Estimates, from a fitted model

Each compound, then its ML-estimated bulk modulus B [gigapascals]
Ba0.05Sr0.95Fe4Ga12: 92
Rh0.69Ru0.31: 282
Zr7C4N3: 239
B2Ge3: 110
Y3ScSe6: 62
YAsS4: 43.6
SmTlTe2: 31.2
Ba0.09Sr0.91ClF: 53
Hf0.2Zr0.8Cu0.05Te3: 39.1
BaCe0.69Tm0.31O2.925: 107
Cd2Si: 63
YCu2S3: 67
Y0.09Zr0.91O1.971: 183
Ca3Hf2O7: 142
ZrGe0.75Si0.25O4: 235
CdNd2S4: 70
Li2Co3S4O12: 51
Ta2CoO4: 209
Sc0.75Zr0.25F3.1: 71
Cs2GeAs2: 16.5
K(TaN3)4: 133
YbAgMg0.85Se0.15: 48.5
Au13C2: 144
cesium stannate: 45.2